These calculated values have been blurred a little, so none is exact

Compound & Space group & System & Functional & Remark & Result \\
\hline
4H-carborundum & - & pair made of N incorporated on the C sublattice and a Si monovacancy & approximate HSE06 & N_C–v_Si can rearrange into a lower defect; v_Si can rearrange into a lower defect & binding energy (positive = bound) for N_C[+] + V_Si[2−] → (N_C–V_Si)[−] 2.74 eV \\
alpha-quartz silicon(IV) oxide & - & pair made of C incorporated on the O sublattice and Mg incorporated on the Si sublattice & approximate HSE06 & C_O–Mg_Si(-3) may not be converged; C_O–Mg_Si(-4) may not be converged & (3−/4−) thermodynamic transition level below the conduction band edge 0.17 eV \\
HfO2 & Pca21 & Si on Hf's site next to Y on Hf's site & approximate HSE06 & - & (−/3−) thermodynamic transition level above the valence band edge 5.36 eV \\
diamond cubic Si & Fd-3m & Se on Si's site next to interstitial Cl & approximate HSE06 & - & (+/0) thermodynamic transition level above the valence band edge 0.94 eV \\
gallium mononitride (GaN) & P63mc & Pd interstitial migration, wurtzite, q=+2, unpaired electrons: 2 & approximate r2SCAN & If the spin changes on the way, to 0 unpaired electrons, the barrier in r2SCAN could be as low as 0.41 eV; If the spin changes on the way, to 0 unpaired electrons, the barrier in HSE06 could be as low as 0.44 eV & migration barrier in the (0 0 1) plane 0.89 eV \\
hafnium zirconate (HfZrO4) & Pc & pair made of Si incorporated on the Hf sublattice and Si incorporated on the Hf sublattice, atomically ordered alloy & approximate HSE06 & - & binding energy (positive = bound) for Si_Hf[0] + Si_Hf[+] → (Si_Hf–Si_Hf)[+] 0.88 eV \\